Output of a DFT surrogate

With ML-DD-RSH-CAM, we obtain for the Al_Mg defect in Na2MgSi5O12 clinopyroxene (remark: further charges may be stable) a (1+/0) CTL above the VBM of 8.47 eV. With ML-HSE06 hybrid DFT, we obtain for the Mg_Sc defect in CuMgScSe3 (P21/m, No. 11) (remark: further charges may be stable) a (1+/0) CTL above the VBM of 0.01 eV. Calculations on the v_Sn defect in ordered MgSn0.5Ge0.5P2 (I-4, No. 82) with ML-HSE06 hybrid DFT (remark: further charges may be stable) yield a (1+/0) CTL above the VBM of 0.73 eV. Calculations on the Br_Te defect in La2Te2O9 (P42/mmc, No. 131) with ML-r²SCAN with HSE06 band edges (remark: further charges may be stable) yield a (1+/0) CTL above the VBM of 1.49 eV.